Learned estimates of DFT results for possibly hypothetical materials.

C$_{18}$H$_{14}$AuCl$_2$PSe (No. 2) by ML-HSE06 -> estimated E$_g$ 3.48 eV
Rb$_2$Li$_3$GaO$_4$ (rubidium lithium gallium oxide) (No. 15) by ML-HSE06 -> estimated E$_g$ 5.25 eV
Al$_2$SbI$_2$Br (No. 82) by ML-PBE0 -> estimated E$_g$ 3.45 eV
TlTi$_3$Te$_6$ (thallium titanium telluride) (No. 164) by ML-HSE06 -> estimated E$_g$ 0.00 eV